# Learned estimates of DFT results for possibly hypothetical materials (not calculations)

1. CaAu2SnS4 (I222): ML-HSE electronic permittivity 5.8
2. Y2CuHfO6 (Ibca): ML-HSE electronic permittivity 4.0
3. Sr2CaFe2O5 (Immm): ML-r2SCAN+U and HSE06 electronic permittivity 4.2
4. Ca3HfGe2O9 (Amm2): ML-r²SCAN electronic permittivity by r2SCAN 3.6
5. GaSc2N3 (P-3m1): ML-r²SCAN electronic permittivity by r2SCAN 9
6. LaSmGaAlO6 (Pc): ML-HSE06, on the structure from r2SCAN+U electronic permittivity 4.1
7. Y2MgS4 (Fd-3m): ML-HSE electronic permittivity 4.8
8. Bi3InSe6 (R3m): ML-HSE electronic permittivity 14
9. BCN (P6mm): ML-HSE electronic permittivity 5.8
10. MgGe3Se6 (R3): ML-r²SCAN electronic permittivity by r2SCAN 11
11. Ba3SrS4 (Cmmm): ML-r2SCAN and r2SCAN+rVV10 electronic permittivity 4.4
12. Mg3SeO6 (R-3): ML-r²SCAN electronic permittivity 3.2
13. RbBaCa2Mg7Al9N16 (P1): ML-r²SCAN electronic permittivity by r2SCAN 4.7
14. Rb4InBr5 (R-3): ML-r2SCAN and r2SCAN+rVV10 electronic permittivity 2.9
15. Na2Ra6Nb2O9(AsO4)2 (P-3m1): ML-HSE electronic permittivity 3.6
16. YBi2AlO6 (R3): ML-HSE electronic permittivity 4.9